Estimated by a model fitted to DFT

Within surrogate r2SCAN, migration of interstitial Al in InGaAs2 [P-4m2] (ordered zinc-blende, charge +1) is found to have a migration energy of 1.03 eV.